Estimates, from a fitted model

Each compound, then its ML-estimated bandgap [eV]
Ba1.92Sr0.08SiSe4: 2.96
CoSnO3: 2.31
KNa2P: 1.37
KSn0.6Ti0.4AsO5: 3.37
Mg0.12Be1.88SiTe4: 1.57
EuZn3P3: 1.12
MgPt3O6: 1.16
Cr0.03Pb0.97Te0.75Se0.25: 0.28
Ca0.8Sr0.2MgZnN2: 2.50
W2Cr2O7: 1.19
BaTiIr4S9: 0.62
Cs5Pr2TaCd2S10: 2.79
CsPb2Cl4.72Br0.28 [I4/mcm]: 4.31
Ca2NiTeO6: 3.68
Sr2PrBrO3: 4.52
AgAl0.3Ga0.7O2: 2.60